Estimated by a model fitted to DFT

Q: What does ML-estimated r2SCAN meta-GGA give for Ni hopping between interstitial positions in β-Ga2O3 (charge state +3)?
A: The migration barrier is 0.57 eV.

Q: What does estimated HSE06 hybrid DFT give for the Ga–S complex (Ga(C)–S(C)) in 4H-CSi (remark: shallow levels aren't counted)?
A: The (+/0) CTL above the VBM is 2.96 eV.

Task: estimate the ML-predicted HSE06 hybrid DFT result for the Te–N complex (Te(O)–N(i)) in m-HfO2 (remark: shallow levels aren't counted).
Answer: (8+/6+) CTL above the VBM 0.52 eV

Task: estimate the estimated HSE06 hybrid DFT result for the B–Mn complex (B(Al)–Mn(Al)) in wurtzite AlN (P63mc, No. 186).
Answer: association energy for (B(Al)–Mn(Al))•• from B(Al)× + Mn(Al)•• (> 0 is attractive) 0.45 eV

Q: What does ML-predicted HSE06 hybrid DFT give for F on O's site next to Se on O's site in α-Al2O3 (R-3c) (remark: shallow levels aren't counted)?
A: The (3+/2+) CTL above the VBM is 1 eV.

Task: estimate the ML-predicted HSE06 hybrid DFT result for Si on O's site next to interstitial F in monoclinic ZrO2 (P21/c) (remark: shallow levels aren't counted).
Answer: (0/−) CTL above the VBM 3.25 eV

Task: estimate the ML-predicted HSE06 hybrid DFT result for Ta hopping between interstitial positions in ordered crystalline GaInO4Zn (charge state +1).
Answer: migration barrier 1.11 eV

Q: What does ML-estimated HSE06 hybrid DFT give for the S–Cr complex (S(N)–Cr(i)) in β-N4Si3 (P63/m, No. 176) (remark: shallow levels aren't counted)?
A: The (+/0) CTL above the VBM is 3.79 eV.

Q: What does ML-predicted HSE06 hybrid DFT give for the Al–Mn complex (Al(Si)–Mn(i)) in zircon (O4SiZr) (remark: shallow levels aren't counted)?
A: The (3+/2+) CTL above the VBM is 1.48 eV.

Task: estimate the ML-predicted HSE06 hybrid DFT result for the Na–S complex (Na(Ga)–S(N)) in wurtzite GaN.
Answer: association energy for (Na(Ga)–S(N))× from Na(Ga)′ + S(N)• (> 0 is attractive) 0.95 eV

Task: estimate the ML-estimated HSE06 hybrid DFT result for the Ge–Cl complex (Ge(In)–Cl(i)) in cubic In2O3.
Answer: association energy for Fermi level at the conduction band minimum (> 0 is attractive) -0.14 eV

Task: estimate the surrogate HSE06 hybrid DFT result for the Cu–Cu complex (Cu(i)–Cu(i)) in diamond cubic Si.
Answer: association energy for (Cu(i)–Cu(i))•• from Cu(i)• + Cu(i)• (> 0 is attractive) -0.21 eV